At the ML-r²SCAN level, LuNbBi2 (space group P4mm) shows an unscreened plasma frequency ωp from the r²SCAN functional of 3.95 eV.

At the ML-HSE06 level, Zr2Ni (space group C2/m) shows a predicted band gap of 0.00 eV.

At the ML-r²SCAN+rVV10 level, glassy Ge0.48Se0.3Si0.22 (remark: a learned potential made the glass) shows a Young's modulus E of 59 GPa.

According to ML-r²SCAN+rVV10 with HSE06 band edges, an Au (001) coating on KMgF3 (110) has a φBn of 4.15 eV.

According to ML-r²SCAN+rVV10 with HSE06 band edges, P4_2/mnm TaO2 (100) on a P6_3/mmc Sc2O2S (0001) substrate (remark: this method failed a lab check) has a φBn of 0.55 eV.

According to ML-r²SCAN+rVV10 with HSE06 band edges, the Sn vacancy (VSn) in SnGeTe3 (space group P2_1/c) (optimal growth conditions for forming the defect) (remark: further charges may be stable) has a formation energy (EF = Eg/2) of 0.20 eV.

According to ML-r²SCAN, Ni in Ru at 500 K has an intergranular segregation free energy of -0.38 eV.

According to ML-r²SCAN+rVV10, glassy germanium oxynitride (GeO0.444N1.037) (remark: a learned potential made the glass) has a Young's modulus E of 113 GPa.

According to ML-r²SCAN, CsY3Ge5 (space group Cmcm) has a shear elastic modulus of 29.8 GPa.

At the ML-r²SCAN+rVV10 level, Zn2P2S6 (space group R-3) (300 K) shows an isotopically pure lattice thermal conductivity of 1.66 W/(m K).

At the ML-r²SCAN level, ordered Ga0.5In0.5Sn (space group P4/mmm) shows an ωp of 9.59 eV.

At the ML-r²SCAN+rVV10 level, a Sn (100) coating on CdF2 (110) (remark: this method failed a lab check) shows an interfacial cleavage energy of 0.71 J/m2.

According to ML-HSE06, a Ge-on-Te antisite (GeTe) in Sc2GeTe4 (space group Fd-3m) (remark: further charges may be stable) has a (0/+) defect level above the top of the valence band of 0.06 eV.

At the ML-r²SCAN+rVV10 level, BeZnGa3Sb3Te2 (space group R3m) shows a predicted band gap of 1.00 eV.

At the ML-r²SCAN level, Cu with Sb in solid solution (800 K) shows an intergranular segregation free energy of -0.71 eV.

At the ML-r²SCAN+rVV10 level, F-43m BAs (110) on F-43m CdTe (111)B (remark: this method failed a lab check) shows a work of separation (WoS) of 0.65 J/m2.

At the ML-r²SCAN level, HoWSi4 (space group Pbam) (remark: without LO-TO splitting) shows a highest-frequency Γ mode without LO–TO splitting of 460 cm-1.

According to ML-r²SCAN, ordered CaAl0.5InGa0.5Au (space group R3m) has a predicted band gap of 0.00 eV.

According to ML-r²SCAN with HSE06's shift, glassy Bi0.42Zr0.41Nb0.17O1.88 (remark: a learned potential made the glass; this method failed a lab check) has a predicted Tauc optical gap of 3.72 eV.

At the ML-r²SCAN with HSE06 band edges level, a Li-on-Ca substitution (LiCa) in CaAgScS3 (space group P2_1/m) (remark: further charges may be stable) shows a (-/0) defect level above the top of the valence band of 0.04 eV.

At the ML-r²SCAN level, Al8Fe27Cu3 (space group P-31m) shows a formation energy per atom of -0.07 eV/atom.

According to ML-r²SCAN+rVV10 with HSE06 band edges, the H vacancy (VH) in C28H16Cu2FeN12 (space group P-1) (remark: further charges may be stable) has a (-/0) defect level above the top of the valence band of 1.77 eV.

According to ML-r²SCAN, a largely disordered Ti3Sc/a-HfO2 gate stack, interfacial oxygen 2 nm⁻² (remark: a learned potential made the glass; this method failed a lab check) has an effective workfunction Φ_eff of 3.49 eV.

According to ML-r²SCAN, Cs2HgH4 (space group Pnma) has an electronic dielectric constant of 3.13.

According to ML-r²SCAN, Rb3TlF6 (space group P21/c) has a r2SCAN high-frequency relative permittivity of 2.14.

According to ML-HSE06+SOC, the In0.875Al0.125As0.4375Sb0.5625/InxGa1−xAs (x = 0.5) heterojunction, coherently strained to (001)-oriented In0.25Ga0.75As (remark: this method failed a lab check) has a barrier height for holes going from In0.875Al0.125As0.4375Sb0.5625 to In0.5Ga0.5As of 0.77 eV.

At the ML-r²SCAN level, the (111) surface plane of OsBe5 (space group F-43m) shows a surface energy γ of 2.11 J/m2.

According to ML-r²SCAN+D3, amorphous Ga12Se76S12 (remark: a learned potential made the glass) has a predicted energy gap excluding band tails of 1.37 eV.

At the ML-r²SCAN with HSE06 band edges level, a H interstitial defect (H_i) in SrSc2S4 (space group Pnma) (optimal growth conditions for forming the defect) (remark: further charges may be stable) shows a formation energy (EF = Eg/2) of 1.40 eV.

At the ML-r²SCAN level, Mg2ZnSe2S (space group Cmc2_1) shows a CBM effective mass of 0.217 m₀.

According to ML-r²SCAN, FGa2Pd6 (space group P-62m) has a shear elastic modulus of 38.6 GPa.

At the ML-r²SCAN+rVV10 with HSE06 band edges level, the Fm-3m PbTe (100)/I4/mmm K2HgO2 (001) heterojunction shows a barrier height for holes going from PbTe to K2HgO2 of 0.13 eV.